amorphous Zr68Y16Se16 was studied in ML-r2SCAN with HSE06's shift (remark: a learned potential made the glass; this method failed a lab check), where its predicted optical band gap E_g from the Tauc plot equals 2.6 eV.
Within ML-r2SCAN and HSE06, triclinic Cd2Ru2Se7 (P-1) is found to have a low-frequency dielectric constant of 18.
Within ML-r2SCAN+rVV10 with HSE06 band edges, Im-3m Ta(100) on P21/m ZrSe3(001) (remark: this method failed a lab check) is found to have an n-type SBH of 0.0 eV.
The (110) face of orthorhombic LiTbTe (Pnma) was studied in ML-r2SCAN, where its surface energy equals 0.7 J/m².
orthorhombic RbAgHfSe3 (Cmcm) was studied in ML-HSE06, where its formation energy equals -1.2 eV atom⁻¹.
Within ML-r2SCAN, quasi-harmonic to first order, monoclinic V2Ir3Pt3 (Pm) is found to have an α_V/3 at room temperature (r2SCAN) of 8 ×10⁻⁶ K⁻¹.
monoclinic CaNi6GeS4 (C2/m) was studied in ML-r2SCAN, where its formation energy equals -0.6 eV atom⁻¹.
Within ML-r2SCAN, tetragonal HfTa4Ru5 (P4/mmm) is found to have a predicted VBM–CBM gap of 0.0 eV.
O replacing Se (O_Se) in rhombohedral Zn4Te3Se (R3m) (under the most favorable growth conditions for the defect) was studied in ML-r2SCAN+rVV10 with HSE06 band edges (remark: further charges may be stable), where its defect formation energy at mid-gap equals 1.4 eV.
amorphous As20Ag10S70 was studied in ML-r2SCAN+rVV10 (remark: a learned potential made the glass), where its formation energy per atom equals 0.0 eV atom⁻¹.
The (101) face of monoclinic AgInSeS (Cc) was studied in ML-r2SCAN, where its VBM depth below vacuum equals 5.9 eV.
Within ML-r2SCAN with HSE06 band edges, 4H-SiC(0001) covered by LaZn4 (remark: this method failed a lab check) is found to have an n-type SBH of 1.2 eV.
C replacing P (C_P) in orthorhombic Sr3In2P4 (Pnnm) was studied in ML-HSE06 (remark: further charges may be stable), where its (0/-) level relative to the valence band maximum equals 0.4 eV.
An isolated Y impurity in fcc gallium was studied in ML-r2SCAN, where its solution energy E_sol (elemental solute reference) equals -1.4 eV.
Within an ML model of the study of a defect (r2SCAN, against HSE06's band edges), P at an interstitial site (P_i) in o-zirconium(IV) nitride (remark: further charges may be stable) is found to have a formation energy of the defect with the Fermi level at mid-gap, under growth conditions that favour it of 3.5 eV.
Ba4MgTi5O15 (P4/mmm) was studied in ML-HSE06, where its electronic contribution to the dielectric constant equals 5.3.
arsenene monolayer/dicalcium nitride was studied in ML-r2SCAN+rVV10 with HSE06 band edges (remark: this method failed a lab check), where its n-type SBH equals 0.6 eV.
Mn on Al's site in Al2AsP (R3m) was studied in ML-r2SCAN+rVV10 with HSE06 band edges (remark: further charges may be stable), where its (0/-) level relative to the valence band maximum equals 0.8 eV.
Within ML-HSE06, Ca4BiSnAs (R3m) is found to have a predicted VBM–CBM gap of 0.9 eV.
amorphous Al2O3–SiO2–Nb2O5 (49.2 mol% Al2O3, 41.3 mol% SiO2, 9.5 mol% Nb2O5) was studied in ML-r2SCAN with HSE06's shift (remark: a learned potential made the glass; this method failed a lab check), where its predicted optical band gap E_g from the Tauc plot equals 4.6 eV.
Within ML-r2SCAN+U, orthorhombic Zn3Fe3AgF16 (Pbcm) is found to have a hole effective mass of 12 m_e.
InAs1−xPx (x = 0.0625)/Al0.9375Ga0.0625As0.4375Sb0.5625, pseudomorphic on AlAs0.375Sb0.625(001) was studied in ML-HSE06 + spin-orbit coupling (remark: this method failed a lab check), where its valence band discontinuity ΔE_v (positive if higher in the first layer) equals 0.0 eV.
monoclinic BaGeO2(SO4) (P2_1/c) was studied in ML-r2SCAN, where its bulk modulus B_0 equals 66 GPa.
Within ML-r2SCAN+rVV10, triclinic C12H16Cl2CuN4O2 (P-1) is found to have a hole effective mass of 17 m_e.
monoclinic AlCrGa4O9 (C2/c) was studied in ML-r2SCAN, where its m_e* equals 0.6 m_e.
Within ML-r2SCAN with HSE06 band edges, InAlP2(001) covered by YPd3 (remark: this method failed a lab check) is found to have an n-type SBH of 1.1 eV.
Within ML-PBEsol + spin-orbit coupling, tetragonal SrNiSn3 (I4mm) is found to have an electrical resistivity at 300 K of 21 μΩ·cm.
amorphous Si0.88Al0.12O0.35N1.06 was studied in ML-r2SCAN+rVV10 (remark: a learned potential made the glass), where its density (d) equals 2.9 g cm⁻³.
molybdenum disulfide monolayer/vanadium nitride (100) was studied in ML-r2SCAN+rVV10, where its work per unit area to rigidly separate the interface equals 0.7 J/m².
orthorhombic Lu2O2(O2) (Pmma) was studied in ML-r2SCANh, where its low-frequency dielectric constant equals 11.
Ta3Ir8Mg3Sn2 (P4/mmm) was studied in ML-r2SCAN+rVV10, where its bulk modulus B_0 equals 215 GPa.
Within ML-r2SCAN+U, NdCrO3 (Pnma) (at 300 K) is found to have a k_L (no isotope scattering) of 9 W/m·K.